A fitted model's guesses (not first-principles results).

Calculations on CH4Br5Cl (space group Cc) with ML-r2SCAN with spin–orbit coupling yield a conduction spin splitting of 4.8 meV.
Calculations on Cs₄ScIn₃S₈ (cesium scandium indium sulfide) (space group R3̄m, no. 166) with ML-HSE06 yield an estimated band gap with spin-orbit coupling of 2.68 eV.
Calculations on Co₆Ga₂B (cobalt gallium boride) (space group Fm3̄m, no. 225) with ML-r2SCAN yield an elastic constant (C44) of 101.6 GPa.
Calculations on LiInSeS (space group Cc, no. 9) with ML-r2SCAN+rVV10 and r2SCAN yield a largest longitudinal g of 84 mV m/N.